Estimates, from a fitted model

For each compound: ML-estimated index n; ML-estimated thermal conductivity [W/(m K)]; ML-estimated hardness [GPa]; ML-estimated formation enthalpy per atom [eV/atom]
Na0.97K0.03ZnF3: 1.43, 3.2, 2.08, -2.80